Estimated by a model fitted to DFT

At the ML-estimated r2SCAN level, interstitial Fe, q = +4 in Al2O3 (corundum) shows a diffusion barrier of 4.2 eV. At the ML-estimated HSE06 level, the Mg_Sc-S_O complex in bixbyite Sc2O3 (remark: shallow levels aren't counted) shows a position of the +1/-1 level above the VBM of 2.32 eV. According to ML-predicted HSE06, the Al_Ga-Be_i pair in β-Ga2O3 has an equilibrium binding energy at the conduction band's bottom of 0.02 eV. At the surrogate HSE06 level, the Hf monovacancy and Be at an interstitial site on neighbouring sites in monoclinic HfO2 shows a binding energy (positive if they attract) (v_Hf(0) + Be_i(+2) → v_Hf–Be_i(+2)) of 1.66 eV. According to ML-predicted HSE06, a nearest-neighbor pair of a F interstitial and La at a Hf site in Hf0.5Zr0.5O2 in hafnia's polar orthorhombic form, with Hf and Zr in alternate (001) planes has a pair binding energy at total charge -2 of 0.45 eV. According to ML-predicted HSE06, the Ga_Si-Nb_Si complex in zircon-type ZrSiO4 (remark: shallow levels aren't counted) has a transition level above valence band (0/-1) of 4.94 eV. According to surrogate HSE06, the Fe_Y-Hf_Y pair in cubic Y2O3 (Ia-3) has a binding energy evaluated at mid-gap of 0.16 eV. At the ML-estimated r2SCAN level, W migration by the interstitial mechanism in Si (Fd-3m) (diamond-cubic, charge +2) shows an energy barrier for diffusion (excluding formation) of 1.63 eV. According to ML-predicted HSE06, substitutional Mo on the Ga site adjacent to a single C atom replacing Ga in wurtzite GaN has a binding energy with the Fermi level at mid-gap of 0.33 eV. At the ML-estimated HSE06 level, the nearest-neighbour configuration of a single N vacancy and Mg at a site normally held by B in cubic BN shows a pair binding energy (Mg_B(-1) + v_N(0) → Mg_B–v_N(-1)) of 2.84 eV. According to estimated HSE06, a Zn_Cd substitution beside silver on the cadmium site in zinc-blende CdTe (remark: shallow levels aren't counted) has a transition level above valence band (0/-1) of 0.2 eV. At the ML-HSE06 level, the B_Si-N_i pair in 4H-SiC shows a neutral-state association energy of 2.94 eV.